Compound & Symmetry & System & Method & Remark & Result \\
\hline
Ta4ZnGa3 & Imm2 & - & ML-DFT (r2SCAN) & - & shear modulus 104 GPa \\
amorphous Si23Ge6Se71 & - & - & ML-r2SCAN+D3 & a learned potential made the glass & estimated gap without tail states 2.09 eV \\
LaNdY2Bi2O9 & Pnma & - & ML-r2SCAN, quasi-harmonic to first order & - & mean linear thermal expansion coefficient at 300 K from r2SCAN 7.2 ×10⁻⁶ K⁻¹ \\
Rh$_2$Au$_2$Y intermetallic & P4/mbm & - & ML-DFT (r2SCAN) & - & plasma frequency 3.47 eV \\
amorphous Fe68Si32 oxide & - & - & ML-r2SCAN+rVV10 & a learned potential made the glass & dens. 3.90 g/cm3 \\
Si$_6$H$_7$BrGa$_2$O$_3$Pb & P2$_1$/c & (100) surface, from the bulk band edges & ML-hybrid DFT (HSE06) & - & valence band maximum below the vacuum level 5.72 eV \\
K(NH$_3$)$_2$NH$_2$ & C222$_1$ & - & ML-r2SCAN+rVV10 & - & hole effective mass m$_h$* 5.8 m0 \\
Nb$_{13}$In$_3$ intermetallic & Amm2 & - & ML-DFT (r2SCAN) & - & estimated band-gap energy 0.00 eV \\
Sr$_7$Hf(AlO$_3$)$_6$ & R$\bar{3}$ & (31$\bar{4}$2) surface, from the bulk band edges & ML-hybrid DFT (HSE06) & - & valence band maximum below the vacuum level 6.37 eV \\
non-crystalline Al–Hf–O–N (28.8 at.% Al, 12.9 at.% Hf, 36.7 at.% O and 21.6 at.% N) & - & - & ML-r2SCAN+rVV10 & a learned potential made the glass & dens. 5.69 g/cm3 \\
chromium niobium selenide CrNbSe$_5$ & P2$_1$/m & - & ML-r2SCAN+rVV10 & - & shear modulus 24.5 GPa \\
monolayer palladium diselenide/scandium (0001) & - & - & ML-r2SCAN+rVV10 with HSE06 band edges & this method failed a lab check & E$_c$ − E$_F$ at the interface 1.14 eV \\